## BeGeSi<sub>2</sub>As<sub>2</sub> (Cmc2<sub>1</sub>, orthorhombic), interstitial H
an ML model of the study of a defect (r2SCAN, against HSE06's band edges) results
remark: further charges may be stable
defect's formation energy in mid-gap, under the growth that favours it: 1.8 eV

## ZnS (F-43m, cubic), Cu atom occupying a Zn lattice site, in the growth that favours it most
ML-r2SCAN with HSE06 band edges results
remark: further charges may be stable
formation energy with Fermi level in mid gap: 0.1 eV

## Cs<sub>4</sub>VSe<sub>4</sub> (P4<sub>2</sub>/nmc, tetragonal), antisite Se on the vanadium sublattice, in the growth that favours it most
ML-r2SCAN+rVV10 with HSE06 band edges results
remark: further charges may be stable
formation energy with Fermi level in mid gap: 1.3 eV

## Mg4Se3S (R3m), As on Se's site
an ML model of the study of a defect (r2SCAN+rVV10, against HSE06's band edges, with one trapped carrier's self-interaction removed) results
remark: further charges may be stable
defect's formation energy in mid-gap, under the growth that favours it: 1.2 eV

## BaPdS2 (Cmcm), Pm on Pd's site, in the growth that favours it most
ML-r2SCAN+rVV10 with HSE06 band edges results
remark: further charges may be stable
formation energy with Fermi level in mid gap: 1.6 eV

## GaAl<sub>2</sub>N<sub>3</sub> (Cc, monoclinic), antisite N on the Ga sublattice, in the growth that favours it most
ML-r2SCAN with HSE06 band edges results
remark: further charges may be stable
formation energy with Fermi level in mid gap: 8.7 eV

## Ba<sub>2</sub>ZnN<sub>2</sub> (I4/mmm, tetragonal), Li atom occupying a Zn lattice site, in the growth that favours it most
ML-r2SCAN with HSE06 band edges results
remark: further charges may be stable
formation energy with Fermi level in mid gap: 1.2 eV

## Ca<sub>2</sub>GeO<sub>4</sub> (I4/mmm, tetragonal), Mn atom occupying a Ca lattice site, in the growth that favours it most
ML-r2SCAN with HSE06 band edges results
remark: further charges may be stable
formation energy with Fermi level in mid gap: 1.2 eV